Learned estimates of DFT results for possibly hypothetical materials

ML-PBEsol + spin-orbit coupling run on Si2N (P6_3/mmc) finished: ρ(300 K) = 23 uOhm cm